These notes report only estimates from a machine-learned model of what the named methods would give, not calculations or measurements. Some random noise has been added.

Within ML-predicted DFT-r2SCAN, the interfacial segregation energy for a single Sc interstitial at the buried interface of ZrGe-covered Si(001) (remark: an idealized interface) comes to -4.3 eV.
Evaluating the bulk-to-interface transfer energy (dopant energy at the best interface site minus that in the semiconductor) for one Pd atom in an interstitial position at the junction of Zr2Si and Si(111) (remark: an idealized interface) with ML-predicted DFT-r2SCAN gives -1.34 eV.
The entry for the Cr(110)/Ta-terminated tungsten carbide-structured TaN(10-12) boundary decorated with S at 0.38 monolayer coverage (remark: this method has passed no lab check, and failed one on pairs that react) records the ML-predicted r2SCAN+rVV10 relaxed adhesion energy (work per area to split the interface, minimized over which surface keeps the impurity) as 2.8 J/m².
Here the binding energy Eb (neutral pair from neutral constituents, positive = bound) for the zirconium–arsenic complex (ZrY–AsO) in cubic Y2O3 is given by ML-predicted DFT-HSE06 as 3.4 eV.
In this work, the interfacial dopant segregation energy for Zn on the Si sublattice in the interfacial region of TaRh3/Si(001) (remark: an idealized interface) at the ML-predicted DFT-r2SCAN level is -2.00 eV.
Within ML-predicted DFT-HSE06, the E_b (neutral pair from neutral constituents, positive if bound) for the vacancy–scandium complex (V_{O}–Sc_{i}) in B1 magnesium oxide comes to about 3.8 eV.
The ML-predicted DFT-r2SCAN value of the segregation energy (minimum dopant energy over interface sites minus its energy within the semiconductor) for an extra Ag atom between lattice sites placed at the ZrGe-on-Si(001) interface (remark: an idealized interface) is -3.10 eV.
Applied to VSi-terminated V3Si(001) coated with Al3Sc(111), with Mg at a coverage of 0.45 ML at the boundary (remark: this method has passed no lab check, and failed one on pairs that react), ML-predicted r2SCAN+rVV10 gives the impurity-modified work of separation as 1.8 J/m².
The segregation energy obtained with ML-predicted DFT-r2SCAN for BaSi6 on Si(001) with the Ni interstitial at the interface (remark: an idealized interface) is -0.9 eV.
This section concerns La(001) on La2O3(0001) with B at a dose of 2.2e14 cm^-2 between them (remark: not checked against measurements), whose relaxed film-substrate work of separation in ML-predicted DFT-r2SCAN is 1.1 J/m².
Note that the ML-predicted DFT-r2SCAN work of adhesion (energy per area to part the interface into relaxed surfaces, leaving the impurity where the energy is lower) for Tl(0001) on NbB(111) with a sheet density of 6.1e14 O atoms per cm² where the two meet (remark: not checked against measurements) is 0.7 J/m².
In the case of a single Au interstitial at the interface between Lu and SiGe(110) (remark: an idealized interface), the dopant segregation energy (best interface site relative to the semiconductor interior, negative if the interface is preferred) from ML-predicted DFT-r2SCAN is about -3.39 eV.
ML-predicted DFT-HSE06 puts the E_bind (neutral defects, positive if bound) for a carbon–titanium defect pair (C(i)–Ti(Ge)) in Ge (germanium) at 2.20 eV.
Applied to the Ta(110)/Ti-terminated Ti5Si3(0001) boundary decorated with N at a coverage of 3/4 ML (remark: not checked against measurements), ML-predicted DFT-r2SCAN gives the interfacial work of separation as 2.89 J/m².
Note on the $\mathrm{Ru_{Ge}}$-$\mathrm{Cr_{Si}}$ complex in zincblende Si$_{0.5}$Ge$_{0.5}$ (F$\bar{4}$3m, ordered alloy): E$_{bind}$ (neutral pair from neutral constituents, energy released on pairing) with ML-predicted DFT-HSE06 is about 1.03 eV.
